Calculated results with some random noise added

hafnon (hafnium orthosilicate), fluorine-nitrogen pair (F(O)–N(O)) / approximate HSE06 hybrid DFT / E_bind (isolated defects minus complex) for (F(O)-N(O))[1+] formed from F(O)[1+] + N(O)[0]: -0.09 eV
monoclinic HfO2 [P21/c], N on O's site next to Sn on Hf's site / approximate HSE06 hybrid DFT / (2+/1+) thermodynamic transition level above the valence band edge: 1.92 eV